Surrogate-model predictions

formula & space group & case & method & remark & result \\
\hline
beta-silicon carbide & - & O$_{\mathrm{i}}$-S$_{\mathrm{Si}}$ & ML-estimated HSE06 hybrid DFT & shallow levels aren't counted & donor level (0/+) above E$_v$ 1.76 eV \\
monoclinic zirconium dioxide & P2$_1$/c, #14 & C$_{\mathrm{i}}$-V$_{\mathrm{O}}$ & estimated HSE06 hybrid DFT & shallow levels aren't counted & transition level (2+/4+) above E$_v$ 2.35 eV \\
rutile (titania) & - & C$_{\mathrm{i}}$-Be$_{\mathrm{Ti}}$ & ML-predicted HSE06 hybrid DFT & shallow levels aren't counted & double acceptor level (2-/-) above E$_v$ 2.99 eV \\
CuAu-type InGaAs$_2$ & - & W$_{\mathrm{Ga}}$-Be$_{\mathrm{Ga}}$, ordered arrangement of the alloy atoms & estimated HSE06 hybrid DFT & shallow levels aren't counted & donor level (0/+) above E$_v$ 0.47 eV \\
bixbyite In2O3 & Ia-3 & Be on In's site next to interstitial O & ML-estimated HSE06 hybrid DFT & shallow levels aren't counted & donor level (0/+) above E$_v$ 1.37 eV \\
wurtzite GaN & P63mc & La on Ga's site next to Zn on Ga's site & ML-estimated HSE06 hybrid DFT & shallow levels aren't counted & acceptor level (-/0) above E$_v$ 0.8 eV \\
HfZrO4 & Pc & La on Zr's site next to Zr on Hf's site, an ordered alloy & ML-predicted HSE06 hybrid DFT & shallow levels aren't counted & triple acceptor level (3-/2-) above E$_v$ 5.48 eV \\
wurtzite aluminum nitride & P6$_3$mc, #186 & Br$_{\mathrm{N}}$-Be$_{\mathrm{Al}}$ & ML-HSE06 hybrid DFT & shallow levels aren't counted & transition level (-/+) above E$_v$ 4.91 eV \\
alpha-quartz silicon dioxide & P3$_2$21, #154 & O$_{\mathrm{i}}$-Fe$_{\mathrm{i}}$ & surrogate HSE06 hybrid DFT & shallow levels aren't counted & donor level (0/+) above E$_v$ 2.81 eV \\
hexagonal lanthana & - & Sr$_{\mathrm{La}}$-P$_{\mathrm{La}}$ & ML-estimated HSE06 hybrid DFT & shallow levels aren't counted & double donor level (+/2+) above E$_v$ 0.62 eV \\
beta-gallium(III) oxide & C2/m, #12 & Br$_{\mathrm{O}}$-Be$_{\mathrm{Ga}}$ & ML-HSE06 hybrid DFT & shallow levels aren't counted & donor level (0/+) above E$_v$ 0.71 eV \\
molybdenite (molybdenum disulphide) & P6$_3$/mmc, #194 & Cu$_{\mathrm{Mo}}$-Ba$_{\mathrm{Mo}}$ & surrogate HSE06 hybrid DFT & shallow levels aren't counted & acceptor level (-/0) above E$_v$ 0.23 eV \\
hafnium orthosilicate & I4$_1$/amd, #141 & Mg$_{\mathrm{Si}}$-B$_{\mathrm{Si}}$ & ML-predicted HSE06 hybrid DFT & shallow levels aren't counted & double donor level (+/2+) above E$_v$ 0.34 eV \\
zirconium orthosilicate & I4$_1$/amd, #141 & Lu$_{\mathrm{Si}}$-Ga$_{\mathrm{Zr}}$ & surrogate HSE06 hybrid DFT & shallow levels aren't counted & acceptor level (-/0) above E$_v$ 1.13 eV \\
α-aluminum oxide & - & Mn$_{\mathrm{i}}$-Si$_{\mathrm{O}}$ & ML-HSE06 hybrid DFT & shallow levels aren't counted & acceptor level (-/0) above E$_v$ 5.1 eV \\
sphalerite (zinc sulphide) & - & N$_{\mathrm{i}}$-C$_{\mathrm{S}}$ & surrogate HSE06 hybrid DFT & shallow levels aren't counted & double acceptor level (2-/-) above E$_v$ 2.68 eV \\
rhombohedral perovskite LAO & - & Se$_{\mathrm{O}}$-O$_{\mathrm{Al}}$ & estimated HSE06 hybrid DFT & shallow levels aren't counted & donor level (0/+) above E$_v$ 2.85 eV \\
rutile stannic oxide & - & Cr$_{\mathrm{i}}$-Nb$_{\mathrm{Sn}}$ & ML-HSE06 hybrid DFT & shallow levels aren't counted & triple donor level (2+/3+) above E$_v$ 1.99 eV \\
IGZO & P2/m, #10 & Te$_{\mathrm{O}}$-Ag$_{\mathrm{Zn}}$, ordered arrangement of the alloy atoms & ML-estimated HSE06 hybrid DFT & shallow levels aren't counted & acceptor level (-/0) above E$_v$ 1.64 eV \\
zinc-blende gallium(III) arsenide & - & Cu$_{\mathrm{i}}$-Sb$_{\mathrm{Ga}}$ & ML-predicted HSE06 hybrid DFT & shallow levels aren't counted & transition level (+/3+) above E$_v$ 0.61 eV \\
C & Fd-3m & Be on C's site next to Cl on C's site & ML-HSE06 hybrid DFT & shallow levels aren't counted & donor level (0/+) above E$_v$ 2.34 eV \\
β-Si3N4 & P63/m & interstitial H next to interstitial vanadium (V, which isn't a vacancy) & ML-HSE06 hybrid DFT & shallow levels aren't counted & acceptor level (-/0) above E$_v$ 4.67 eV \\
cubic Sc2O3 & Ia-3 & I on O's site next to Y on Sc's site & ML-estimated HSE06 hybrid DFT & shallow levels aren't counted & transition level (3+/4+) above E$_v$ 0.02 eV \\
germanium-I & - & Ti$_{\mathrm{Ge}}$-N$_{\mathrm{Ge}}$ & estimated HSE06 hybrid DFT & shallow levels aren't counted & acceptor level (-/0) above E$_v$ 0.24 eV \\
ZB indium(III) phosphide & - & Be$_{\mathrm{i}}$-Hf$_{\mathrm{In}}$ & ML-estimated HSE06 hybrid DFT & shallow levels aren't counted & transition level (+/3+) above E$_v$ 0.86 eV \\
m-hafnia & - & Li$_{\mathrm{i}}$-Hf$_{\mathrm{O}}$ & ML-predicted HSE06 hybrid DFT & shallow levels aren't counted & donor level (0/+) above E$_v$ 4.53 eV \\
ceria (CeO2) & Fm-3m & As on Ce's site next to Na on Ce's site & ML-estimated HSE06 hybrid DFT & shallow levels aren't counted & transition level (2-/0) above E$_v$ 1.31 eV \\
zincite (zinc(II) oxide) & - & Zn$_{\mathrm{i}}$-Hf$_{\mathrm{Zn}}$ & surrogate HSE06 hybrid DFT & shallow levels aren't counted & transition level (2+/4+) above E$_v$ 2 eV \\
2H-tungsten diselenide & P6$_3$/mmc, #194 & Ti$_{\mathrm{W}}$-P$_{\mathrm{Se}}$ & ML-estimated HSE06 hybrid DFT & shallow levels aren't counted & acceptor level (-/0) above E$_v$ 0.29 eV \\
diamond cubic Si & Fd-3m & Pd on Si's site next to interstitial Mn & ML-estimated HSE06 hybrid DFT & shallow levels aren't counted & double donor level (+/2+) above E$_v$ 0.04 eV \\